At the ML-GW (G0W0 from r²SCAN) level, tetragonal Y8MgCdO14 in P4/mmm, tetragonal shows a predicted Eg of 4.5 eV.
According to ML-HSE06, orthorhombic Th5Pt4Hf in Pmmm, orthorhombic has a predicted Eg of 0.0 eV.